Machine-learning estimates, not calculations

With estimated r2SCAN+rVV10, we obtain for Pt₂Te₃(0001) deposited on rhombohedral InSe(0001) (remark: this method failed a lab check: work of separation) a work of separation W_sep of 0.3 J/m2. With estimated r2SCAN+rVV10, we obtain for ZrB₁₂(111) deposited on YMg(100) a work of separation W_sep of 4.41 J/m2. With estimated r2SCAN+rVV10, we obtain for Pd₂Si(10-10) deposited on Ru(10-10) a work of separation W_sep of 4.04 J/m2. With estimated r2SCAN+rVV10, we obtain for IrSi(101) deposited on NbIr(101) a work of separation W_sep of 4.07 J/m2.